At the ML-DFT-r2SCAN level, a dilute solid solution of germanium in iron (Fe) in P6/mmm shows a ΔH_sol (elemental solute reference) of -0.29 eV.

According to ML-DFT-r2SCAN, Ti₄CaO₉ in P4/n (temperature: 300 K) has a lattice contribution to thermal conductivity in the isotopically pure limit of 5.8 W/mK.

At the ML-HSE06 + SOC level, the Si₀.₄₆₈₇₅Ge₀.₅₃₁₂₅–In₀.₄₃₇₅Al₀.₄₃₇₅Ga₀.₁₂₅P heterointerface on a (001) GaAs substrate (remark: this method failed a lab check) shows a VBO (Si₀.₄₆₈₇₅Ge₀.₅₃₁₂₅ − In₀.₄₃₇₅Al₀.₄₃₇₅Ga₀.₁₂₅P) of 0.91 eV.

According to ML-DFT-r2SCAN, calcium nitride fluoride (Ca₂NF) in Fd-3m (temperature: 300 K) has a lattice contribution to thermal conductivity in the isotopically pure limit of 4.1 W/mK.